{"compound": "Sr2MgZr3Cu4", "space_group": "I4/mmm, tetragonal", "method": "ML-DFT-r2SCAN", "Drude plasma frequency [eV]": 2.8}
{"compound": "Ca2TiNaN4", "space_group": "P2/m, monoclinic", "method": "ML-DFT-r2SCAN", "Drude plasma frequency [eV]": 2.3}
{"compound": "La6FeTe5", "space_group": "C2/m", "method": "ML-r2SCAN+rVV10", "Drude plasma frequency [eV]": 1.5}
{"compound": "ZrIn2Ga", "space_group": "Pmc21", "method": "ML-DFT-r2SCAN", "Drude plasma frequency [eV]": 4.3}
{"compound": "ScHf5Sb3", "space_group": "C2/m, monoclinic", "method": "ML-DFT-r2SCAN", "Drude plasma frequency [eV]": 2.4}
{"compound": "K2LiIn4O6", "space_group": "I4_1/a, tetragonal", "method": "ML-DFT-r2SCAN", "Drude plasma frequency [eV]": 1.6}
{"compound": "SrLa6AlZnAu7", "space_group": "Pmmm, orthorhombic", "method": "ML-DFT-r2SCAN", "ħω_p (r²SCAN) [eV]": 3.4}
{"compound": "YbBe3Ga7Cu6", "space_group": "Imm2, orthorhombic", "method": "ML-DFT-r2SCAN", "Drude plasma frequency [eV]": 4.7}
{"compound": "Ag24CdSn7", "space_group": "Imm2, orthorhombic", "method": "ML-DFT-r2SCAN", "Drude plasma frequency [eV]": 5.5}
{"compound": "ZrRh2Al10", "space_group": "Cmcm, orthorhombic", "method": "ML-DFT-r2SCAN", "Drude plasma frequency [eV]": 2.5}
{"compound": "Ba2Bi2B", "space_group": "R3m, rhombohedral", "method": "ML-r2SCAN+rVV10", "Drude plasma frequency [eV]": 2.3}
{"compound": "Ta7Nb12Cu7Se2S2O28", "space_group": "Imma, orthorhombic", "method": "ML-DFT-r2SCAN", "Drude plasma frequency [eV]": 1.5}
{"compound": "LaAuSi", "space_group": "P2_13, cubic", "method": "ML-DFT-r2SCAN", "Drude plasma frequency [eV]": 1.6}
{"compound": "Mg4PdSb", "space_group": "C2/c, monoclinic", "method": "ML-DFT-r2SCAN", "Drude plasma frequency [eV]": 3.4}
{"compound": "BaPd2Bi2", "space_group": "P2_1/m, monoclinic", "method": "ML-r2SCAN+rVV10, from the Fermi surface", "⟨ωp⟩ [eV]": 3.8}
{"compound": "Fe5Ta2", "space_group": "C2/m, monoclinic", "method": "ML-DFT-r2SCAN", "Drude plasma frequency [eV]": 3.6}